Surrogate-model predictions

{"formula": "monoclinic HfO2", "case": "interstitial cobalt next to a nitrogen interstitial", "xc": "estimated HSE06", "binding energy (Fermi level at the host's own trapped hole's level) [eV]": -1.55}
{"formula": "α-quartz SiO2", "case": "vacancy of O next to interstitial Na", "xc": "ML-predicted HSE06", "binding energy in the neutral charge state [eV]": 1.35}
{"formula": "4H-SiC", "case": "nearest-neighbour pair of the Ge_Si substitutional defect and one Sn atom in place of a host Si atom", "xc": "ML-predicted HSE06", "binding energy with pair and constituents neutral [eV]": -0.08}
{"formula": "wurtzite GaN", "sg": "P63mc", "case": "substitutional Mn on the Ga sublattice paired with Sb on the Ga site", "xc": "ML-HSE06", "reaction energy gain for Mn_Ga(-1) + Sb_Ga(+2) → Mn_Ga–Sb_Ga(+1) [eV]": 0.96}